Task: estimate the ML-r²SCAN+D3 result for amorphous S₄₈As₃₂Se₂₀ (remark: a learned potential made the glass).
Answer: form. energy 0.0 eV/atom